Surrogate-model predictions

According to estimated HSE06, K on Si's site next to interstitial H in SiGe, ordered as zinc blende (the real alloy is random) (remark: shallow levels aren't counted) has an energy of the -1/-2 transition below the conduction band bottom of 0.4 eV.

According to ML-estimated r2SCAN, I hopping via vacancies in Ta [Im-3m] (bcc, on Ta's site, paired with a vacancy of Ta) has a migration enthalpy of 1.22 eV.